According to ML-HSE06 hybrid DFT, ErSeF [P4/nmm] (remark: 4f levels left out) has a predicted smallest direct band-gap energy Eg,dir of 1.89 eV.
At the ML-r2SCAN meta-GGA level, IrAl₂NbO₇ [Pmmm] shows a V/N of 10.16 Å³ per atom.
At the ML-r²SCAN+rVV10 level, Ag₃Rb₃Sb₂ [R3̄m] shows a V/N of 33.2 Å³ per atom.
According to ML-r2SCAN meta-GGA, the (010) facet of strontium pyrovanadate (Sr₂V₂O₇) [P1̄] has an energy of filled surface states above the top of the valence band of 0.404 eV.